Estimated by a model fitted to DFT

## SrTiO3 [I4/mcm], Mo migration by the interstitial mechanism, tetragonal, charge +3
estimated HSE06 results
migration barrier: 2.18 eV

## cuprite Cu2O, interstitially diffusing N in charge state -1
estimated r2SCAN results
hopping barrier for long-range diffusion: 1.24 eV